# ML estimates for materials that may not exist (not calculations)

Compound; Symmetry; Theory; Bulk over shear modulus
monoclinic ZnMnI4; C2/c, no. 15; ML-r²SCAN+U; 1.94